MgIrPdZn (space group Pmmm) by ML-r²SCAN → interband ε2 (1.5 eV) 21.3
HfPdPt₂ (space group Pmmn) by ML-r²SCAN → interband ε2 (1.5 eV) 25.2
Ta₆WRu₅ (space group Immm) by ML-r²SCAN → interband ε2 (1.5 eV) 25.1
SnVGa₂ (space group P4/mmm) by ML-r²SCAN → interband ε2 (1.5 eV) 33.4